A vacant Cs site in Cs20Mg3S13 [#11] (growth conditions most conducive to defect formation) was studied in ML-r2SCAN with HSE06 band edges (remark: further charges may be stable), where its formation energy for EF in the middle of the band gap equals 0.24 eV.
Si incorporated on the P sublattice in RaGe11P20Au6 [#7] (growth conditions most conducive to defect formation) was studied in ML-r2SCAN with HSE06 band edges (remark: further charges may be stable), where its formation energy for EF in the middle of the band gap equals 0.57 eV.
CuBr(110) (F-43m) contacted by PtTe2(0001) (P-3m1) was studied in ML-r2SCAN+rVV10 with HSE06 band edges (remark: this method failed a lab check), where its n-SBH equals 1.29 eV.
amorphous B0.57Si0.43OxNy (N/(N+O) = 0.11) was studied in ML-r2SCAN+rVV10 (remark: a learned potential made the glass), where its density equals 2.06 g cm⁻³.
Within ML-HSE06, Ba2CdCo3As8 [#43] is found to have an estimated VBM–CBM gap of 0.00 eV.
Within ML-r2SCAN, gold in copper at 400 K is found to have a GB segregation free energy of -0.34 eV.
BN(110) (F-43m) contacted by In(110) (I4/mmm), fit 2 was studied in ML-r2SCAN+rVV10 with HSE06 band edges (remark: this method failed a lab check), where its n-SBH equals 2.25 eV.
amorphous Al0.34Y0.34Ta0.19Si0.13O1.755 was studied in an ML model of a learned potential, where its density equals 4.88 g cm⁻³.
KTaO3/SrZr0.75Sn0.25O3 on PbHfO3(001) was studied in an ML model of a dielectric-dependent hybrid with spin–orbit coupling (remark: this method failed a lab check), where its CBO (SrZr0.75Sn0.25O3 relative to KTaO3) equals 2.19 eV.
Within ML-r2SCAN, KAl3Ga2Ge2O12 [#166] is found to have an electronic contribution to the dielectric constant of 2.88.
Within ML-HSE06 with spin–orbit coupling, the AlAsSb (Sb content 68.75%)/InAlAs (In content 81.25%) heterojunction, strained to InSb (001) (remark: this method failed a lab check) is found to have a CBO (In0.8125Al0.1875As relative to AlAs0.3125Sb0.6875) of -0.89 eV.
Within ML-r2SCAN with HSE06's shift, amorphous B0.59Mg0.23Si0.18OxNy (N/(N+O) = 0.5) (remark: a learned potential made the glass; this method failed a lab check) is found to have an estimated Eg (Tauc) of 4.97 eV.
Within ML-r2SCAN+rVV10 with HSE06 band edges, monolayer MoSe2 on ZrSiS (remark: this method failed a lab check) is found to have an n-SBH of 1.06 eV.
Within ML-r2SCAN+U, Mg30MnAlO32 [#123] is found to have a modulus of rigidity of 123 GPa.
The (102) surface of Pm2HgSe [P4/mmm] was studied in ML-BEEF-vdW, on RPBE's structures, where its S adsorption energy (BEEF-vdW) equals -2.32 eV.
Ca3Si2Ag2Ge2F12 [#15] was studied in ML-r2SCAN (remark: without LO-TO splitting), where its top zone-centre optical mode equals 781 cm^-1.